According to ML-r²SCAN, La<sub>2</sub>In<sub>4</sub>Sn<sub>3</sub>Sb (lanthanum indium tin antimonide) (space group #115) has an avg. Im ε<sub>inter</sub> for λ from 800 to 2500 nm of 52.0.
According to ML-r²SCAN, Cu<sub>2</sub>MnHo<sub>4</sub>Y<sub>2</sub>Si<sub>6</sub> (space group #162) has an avg. Im ε<sub>inter</sub> for λ from 800 to 2500 nm of 27.8.
According to ML-r²SCAN, the Sn-Cu-Al compound Sn<sub>2</sub>CuAl<sub>7</sub> (space group #115) has an avg. Im ε<sub>inter</sub> for λ from 800 to 2500 nm of 82.2.
At the ML-r²SCAN level, the La-Ir-In compound La<sub>6</sub>Ir<sub>2</sub>In (space group #12) shows an avg. Im ε<sub>inter</sub> for λ from 800 to 2500 nm of 42.1.
According to ML-r²SCAN, ZnCu<sub>2</sub>Ga<sub>2</sub>Ge (zinc copper gallium germanide) (space group #164) has an avg. Im ε<sub>inter</sub> for λ from 800 to 2500 nm of 61.8.
According to ML-r²SCAN, Ca5Y4Mg3Zn2 (space group P1) has an avg. Im ε<sub>inter</sub> for λ from 800 to 2500 nm of 38.9.
According to ML-r²SCAN, Hf2BaZn6 (space group P6/mmm) has an avg. Im ε<sub>inter</sub> for λ from 800 to 2500 nm of 30.7.
At the ML-r²SCAN level, the La-Y-Rh-Ir compound LaYRhIr (space group #216) shows an avg. Im ε<sub>inter</sub> for λ from 800 to 2500 nm of 45.4.
According to ML-r²SCAN, LaSc<sub>2</sub>AlC (lanthanum scandium aluminum carbide) (space group #111) has an avg. Im ε<sub>inter</sub> for λ from 800 to 2500 nm of 22.9.
At the ML-r²SCAN level, Sr2Zn2SiNi3 (space group P-3m1) shows an avg. Im ε<sub>inter</sub> for λ from 800 to 2500 nm of 16.0.
According to ML-r2SCAN+rVV10, La<sub>5</sub>GeS<sub>4</sub> (space group #87) has an avg. Im ε<sub>inter</sub> for λ from 800 to 2500 nm of 4.1.
At the ML-r²SCAN level, the Ta-Mn-Nb-Ru compound Ta<sub>7</sub>Mn<sub>8</sub>NbRu<sub>16</sub> (space group #149) shows an avg. Im ε<sub>inter</sub> for λ from 800 to 2500 nm of 36.5.
According to ML-r2SCAN+rVV10, Zn<sub>2</sub>RuN (zinc ruthenium nitride) (space group #123) has an avg. Im ε<sub>inter</sub> for λ from 800 to 2500 nm of 18.3.
At the ML-r²SCAN level, VSb (vanadium antimonide) (space group #221) shows an avg. Im ε<sub>inter</sub> for λ from 800 to 2500 nm of 23.9.
According to ML-r2SCAN+rVV10, the Ga-Ir compound Ga<sub>3</sub>Ir<sub>4</sub> (space group #215) has an avg. Im ε<sub>inter</sub> for λ from 800 to 2500 nm of 32.5.
According to ML-r2SCAN+rVV10, B<sub>7</sub>Sn<sub>3</sub> (space group #65) has an avg. Im ε<sub>inter</sub> for λ from 800 to 2500 nm of 26.7.
According to ML-r²SCAN, the Zr-Ru-Fe compound Zr<sub>2</sub>Ru<sub>3</sub>Fe<sub>2</sub> (space group #12) has an avg. Im ε<sub>inter</sub> for λ from 800 to 2500 nm of 50.6.
At the ML-r2SCAN+rVV10 level, Ag3ReO (space group Cmcm) shows an avg. Im ε<sub>inter</sub> for λ from 800 to 2500 nm of 23.1.
According to ML-r²SCAN, BaCa<sub>2</sub>Si<sub>2</sub> (barium calcium silicide) (space group #11) has an avg. Im ε<sub>inter</sub> for λ from 800 to 2500 nm of 6.1.
According to ML-r²SCAN, the Y-Sc-Zn-Pt compound Y<sub>6</sub>Sc<sub>11</sub>ZnPt<sub>6</sub> (space group #12) has an avg. Im ε<sub>inter</sub> for λ from 800 to 2500 nm of 34.6.
According to ML-r²SCAN, Ca3Pd3Pt (space group Imm2) has an avg. Im ε<sub>inter</sub> for λ from 800 to 2500 nm of 26.1.
According to ML-r²SCAN, CeZr10In3Sb3P2 (space group Cm) has an avg. Im ε<sub>inter</sub> for λ from 800 to 2500 nm of 34.6.
At the ML-r²SCAN level, SrPdRuZn2 (space group Pm) shows an avg. Im ε<sub>inter</sub> for λ from 800 to 2500 nm of 31.0.
According to ML-r²SCAN, Pm7ThGe16Ir24 (space group P4/nbm) has an avg. Im ε<sub>inter</sub> for λ from 800 to 2500 nm of 26.8.
At the ML-r²SCAN level, the Zr-Ga-Fe-Cu compound Zr<sub>2</sub>GaFeCu<sub>3</sub> (space group #166) shows an avg. Im ε<sub>inter</sub> for λ from 800 to 2500 nm of 44.5.
At the ML-r²SCAN level, TiCrB (titanium chromium boride) (space group #62) shows an avg. Im ε<sub>inter</sub> for λ from 800 to 2500 nm of 34.4.
At the ML-r²SCAN level, Ce<sub>3</sub>Fe<sub>4</sub>Cu<sub>3</sub>Si<sub>3</sub>Au (space group #129) shows an avg. Im ε<sub>inter</sub> for λ from 800 to 2500 nm of 40.6.
According to ML-r²SCAN, Ta<sub>3</sub>PuS<sub>8</sub> (tantalum plutonium sulfide) (space group #186) has an avg. Im ε<sub>inter</sub> for λ from 800 to 2500 nm of 9.1.
At the ML-r²SCAN level, Nb<sub>4</sub>SbSc<sub>2</sub>P (space group #187) shows an avg. Im ε<sub>inter</sub> for λ from 800 to 2500 nm of 40.1.
At the ML-r²SCAN level, the Co-Zn compound CoZn<sub>15</sub> (space group #187) shows an avg. Im ε<sub>inter</sub> for λ from 800 to 2500 nm of 43.1.
At the ML-r²SCAN level, the Al-Fe-Ru compound AlFe<sub>4</sub>Ru (space group #216) shows an avg. Im ε<sub>inter</sub> for λ from 800 to 2500 nm of 42.7.
According to ML-r2SCAN+rVV10, Sn<sub>6</sub>As<sub>2</sub>Se<sub>3</sub>S (space group #12) has an avg. Im ε<sub>inter</sub> for λ from 800 to 2500 nm of 15.6.